compound & symmetry & theory & estimated band gap [eV] \\
\hline
VFeScGa & F-43m & ML-DFT (r2SCAN) & 0.00 \\
NaCaSi₄Pt₆ & Imma, orthorhombic & ML-DFT (r2SCAN) & 0.00 \\